Machine-learning estimates, not calculations

{"compound": "P-62m TaN(10-10) on P6/mmm SrAg5(0001)", "method": "ML-estimated r2SCAN+rVV10", "work per unit area to separate the interface into two free surfaces [J/m²]": 3.1}
{"compound": "RuSb2(010) on top of KLuS2(10-11)", "method": "ML-estimated r2SCAN+rVV10", "work per unit area to separate the interface into two free surfaces [J/m²]": 0.52}
{"compound": "V3B4(110) on top of PtSb(10-11)", "method": "ML-estimated r2SCAN+rVV10", "work per unit area to separate the interface into two free surfaces [J/m²]": 3.26}
{"compound": "Ge(111) on top of CaGeN2(101)", "method": "ML-estimated r2SCAN+rVV10", "work per unit area to separate the interface into two free surfaces [J/m²]": 1.64}